KCoGa6 in P4/mmm by ML-r²SCAN+rVV10 → wavelength of the reflectance dip 562 nm